Within ML-r²SCAN+rVV10 with HSE06 band edges, 1L-BiOCl supported on Al(110) (remark: this method failed a lab check) is found to have an electron barrier of -0.41 eV.
Within ML-r²SCAN+rVV10 with HSE06 band edges, 1L-SnSe₂ supported on Ru(0001) (remark: this method failed a lab check) is found to have an electron barrier of 0.31 eV.